ML-r²SCAN+rVV10 predicts that the Ga_Co + Co_Ga antisite pair in CoGaSb2 (space group R3m, rhombohedral) (charge: 0) has an energy to exchange two nearby atoms of 0.92 eV.
ML-r2SCAN meta-GGA gives Re and W on each other's sites in WRe8C (space group Pmn21) (charge: 0) an energy to exchange two nearby atoms of -0.16 eV.
ML-r2SCAN meta-GGA gives Cu and Ca on each other's sites in CaCuF4 (space group I4/mcm) (charge: 0) an energy to exchange two nearby atoms of 1.96 eV.
ML-r2SCAN meta-GGA predicts that the In_Si + Si_In antisite pair in Fe6InSi (space group P4/mmm, tetragonal) (charge: 0) has an energy to exchange two nearby atoms of 0.04 eV.
ML-r2SCAN meta-GGA predicts that the Sb_In + In_Sb antisite pair in LaInSb (space group P4/nmm, tetragonal) (charge: 0) has an energy to exchange two nearby atoms of 0.90 eV.
ML-r2SCAN meta-GGA gives the Cs_Se + Se_Cs antisite pair in Cs2U2Te3SeO2 (space group P2_1/m, monoclinic) (charge: 0) an energy to exchange two nearby atoms of 3.31 eV.
ML-r2SCAN meta-GGA predicts that the Cd_Mg + Mg_Cd antisite pair in Ba2CdMgO2Se2 (space group P3m1, trigonal) (charge: 0) has an energy to exchange two nearby atoms of -0.05 eV.
ML-r2SCAN meta-GGA predicts that the Ba_Cu + Cu_Ba antisite pair in infinite-layer barium cuprate (charge: 0) has an energy to exchange two nearby atoms of 3.93 eV.
ML-r2SCAN meta-GGA gives Ca and Ge on each other's sites in Ca2Ge3O8 (space group R-3m) (charge: 0) an energy to exchange two nearby atoms of 4.30 eV.
ML-r2SCAN meta-GGA predicts that the As_Rb + Rb_As antisite pair in Rb2AgAsS4 (space group Fddd, orthorhombic) (charge: 0) has an energy to exchange two nearby atoms of 2.65 eV.
ML-r2SCAN meta-GGA gives the Ni_Ru + Ru_Ni antisite pair in Y8Ni2Ru (space group C2/m, monoclinic) (charge: 0) an energy to exchange two nearby atoms of 0.02 eV.
ML-r2SCAN meta-GGA predicts that the Mg_Sn + Sn_Mg antisite pair in MgZnSnO4 (space group P4_322, tetragonal) (charge: 0) has an energy to exchange two nearby atoms of 0.69 eV.
ML-r2SCAN meta-GGA gives the P_Ga + Ga_P antisite pair in Ga2BP3O12 (space group P6_3/m, hexagonal) (charge: 0) an energy to exchange two nearby atoms of 3.79 eV.
ML-r2SCAN meta-GGA gives the Cl_Nb + Nb_Cl antisite pair in Bi2NbO4Cl3 (space group P2_1/m, monoclinic) (charge: 0) an energy to exchange two nearby atoms of 6.88 eV.
ML-r²SCAN+rVV10 gives the Bi_Ca + Ca_Bi antisite pair in CaBi3 (space group Pm-3m, cubic) (charge: 0) an energy to exchange two nearby atoms of 1.60 eV.
ML-r2SCAN meta-GGA predicts that Pt and Si on each other's sites in Ba12CaGa9SiPt4 (space group P213) (charge: 0) has an energy to exchange two nearby atoms of 0.85 eV.
ML-r2SCAN meta-GGA gives the Sc_Mg + Mg_Sc antisite pair in Sc3Mg2N (space group P4_132, cubic) (charge: 0) an energy to exchange two nearby atoms of 1.34 eV.
ML-r²SCAN+rVV10 gives the Ca_S + S_Ca antisite pair in Ca2GeS4 (space group Ama2, orthorhombic) (charge: 0) an energy to exchange two nearby atoms of 6.18 eV.
ML-r2SCAN meta-GGA gives the Ca_Pt + Pt_Ca antisite pair in Ca3Pt2O7 (space group Cmc2_1, orthorhombic) (charge: 0) an energy to exchange two nearby atoms of 2.44 eV.
ML-r2SCAN meta-GGA predicts that Sr and Ca on each other's sites in BaSrCa6 (space group P-6m2) (charge: 0) has an energy to exchange two nearby atoms of -0.18 eV.
ML-r2SCAN meta-GGA predicts that the O_S + S_O antisite pair in Pr3NdS2O4 (space group P1, triclinic) (charge: 0) has an energy to exchange two nearby atoms of 2.62 eV.
ML-r2SCAN meta-GGA gives Ni/V site exchange in VNiMg (space group Pnma, orthorhombic) (charge: 0) an energy to exchange two nearby atoms of 1.05 eV.
ML-r2SCAN meta-GGA predicts that the S_Se + Se_S antisite pair in Tl2Se2S (space group C2/m, monoclinic) (charge: 0) has an energy to exchange two nearby atoms of -0.05 eV.
ML-r2SCAN meta-GGA gives the P_Sb + Sb_P antisite pair in Ba3SbP (space group Cmmm, orthorhombic) (charge: 0) an energy to exchange two nearby atoms of 0.24 eV.